# A fitted model's guesses for possibly hypothetical materials

an ML model of the study of a defect (r2SCAN, against HSE06's band edges) gives interstitial H in ZnWN2 (space group P63/mmc) (remark: further charges may be stable) a defect formation energy (DFE) with EF at the center of the band gap, under defect-favoring growth conditions of 2.81 eV. ML-r2SCAN+rVV10 predicts that bilayer BiBr3 (remark: this method failed a lab check) has an energy per unit area required to separate the layers of 0.179 J m-2. ML-r2SCAN+rVV10 predicts that Sr5As3Cl (space group P63/mcm) has an effective mass of holes of 0.299 m_0. ML-r2SCAN+rVV10 with HSE06 band edges predicts that germanium(100) (Fd-3m)/Al5C3N(0001) (P6_3/mmc) has a band offset VBM(Ge) − VBM(Al5C3N) of 1.54 eV. ML-r2SCAN+rVV10 predicts that orthorhombic AlInSr2Te5 (space group No. 36) has a shear modulus of 16.5 GPa. ML-r2SCAN with HSE06's shift predicts that amorphous 74Ta2O5–14La2O3–7Al2O3–5B2O3 (mol%) (remark: a learned potential made the glass; this method failed a lab check) has an estimated Tauc-plot optical bandgap of 4.79 eV. ML-r²SCAN predicts that orthorhombic Cs2F7W (space group No. 62) has an estimated bandgap of 1.02 eV. ML-HSE predicts that amorphous As33Ge7S44Se16 (remark: a learned potential made the glass) has an estimated energy gap excluding band tails of 2.61 eV. ML-r²SCAN gives triclinic Ca2Ta2O7·2H2O (space group No. 2) a static dielectric constant ε0 of 10.3. ML-HSE06 with spin–orbit coupling predicts that the Ge0.65625Si0.34375/Ge0.5Si0.5 heterojunction grown on Si(001) (remark: this method failed a lab check) has a band offset CBM(Si0.5Ge0.5) − CBM(Si0.34375Ge0.65625) of -0.06 eV. ML-r2SCAN+rVV10 gives zirconium nitride chloride monolayer contacted by nickel disilicide (110) an unrelaxed work of separation W_sep of 0.28 J m-2. ML-HSE06 with spin–orbit coupling predicts that the Ga0.4375Al0.5625As/Ge0.9375Si0.0625 heterojunction grown on Ge(110) (remark: this method failed a lab check) has a band offset CBM(Si0.0625Ge0.9375) − CBM(Al0.5625Ga0.4375As) of -0.29 eV. ML-r²SCAN predicts that an YIr2 contact to N-terminated diamond(100) has an interface energy per unit area of 3.05 J m-2. ML-r²SCAN predicts that monoclinic Bi2Cr8O33Se3 (space group No. 14) has a CBM effective mass of 12.9 m_0. ML-r²SCAN predicts that a (010) slab of monoclinic Al3GeSr2 (space group No. 8) has a vacuum work function of 3.43 eV. ML-r²SCAN predicts that amorphous SiO2/HfO2 with an oxide layer of 50% La and 50% Sm (remark: a learned potential made the glass; this method failed a lab check; the HfO2 is largely crystalline) has a threshold voltage shift of -0.580 V.